These calculated values have been blurred a little, so none is exact

[approximate HSE] monoclinic hafnium dioxide, lutetium incorporated on the hafnium sublattice paired with tin incorporated on the hafnium sublattice: binding energy (positive if they attract) (Lu_Hf(+1) + Sn_Hf(0) → Lu_Hf–Sn_Hf(+1)) = 0.11 eV
[approximate HSE] zinc(II) oxide, silver incorporated on the zinc sublattice paired with magnesium incorporated on the zinc sublattice: binding energy (positive if they attract) (Fermi level at the valence band's top) = -0.06 eV
[approximate HSE] HZO (Pc, No. 7), tantalum incorporated on the hafnium sublattice paired with interstitial oxygen, ordered alloy (remark: the host may rearrange around Ta_Hf–O_i(-3)): binding energy (positive if they attract) (Ta_Hf(-1) + O_i(-2) → Ta_Hf–O_i(-3)) = 0.24 eV
[approximate HSE] C (Fd-3m), vacancy of C next to a vacancy of C: binding energy (positive if they attract) (Fermi level at the conduction band's bottom) = 1.55 eV
[approximate HSE] bixbyite indium sesquioxide, carbon incorporated on the oxygen sublattice paired with fluorine incorporated on the oxygen sublattice: binding energy (positive if they attract) (C_O(+2) + F_O(+1) + 4 e⁻ → C_O–F_O(-1)) = 0.46 eV
[approximate HSE] silicon, substitutional sulfur atom paired with a substitutional selenium atom: binding energy (positive if they attract) (Fermi level at the conduction band's bottom) = 2.45 eV
[approximate HSE] germanium, substitutional silicon atom paired with an interstitial hydrogen atom: binding energy (positive if they attract) (Si_Ge(0) + H_i(-1) → Si_Ge–H_i(-1)) = 0.12 eV
[approximate HSE] 4H-silicon carbide, arsenic incorporated on the silicon sublattice paired with sulfur incorporated on the carbon sublattice: binding energy (positive if they attract) (As_Si(+1) + S_C(0) → As_Si–S_C(+1)) = 0.79 eV
[approximate HSE] low quartz (silicon dioxide), arsenic incorporated on the silicon sublattice paired with an interstitial fluorine atom (remark: the host may rearrange around As_Si–F_i(-2); F_i can rearrange into a lower defect): binding energy (positive if they attract) (As_Si(-1) + F_i(-1) → As_Si–F_i(-2)) = -0.13 eV
[approximate HSE] theta-aluminium oxide (C2/m, No. 12), nitrogen incorporated on the oxygen sublattice paired with an interstitial hydrogen atom: binding energy (positive if they attract) (N_O(-1) + H_i(-1) → N_O–H_i(-2)) = -0.95 eV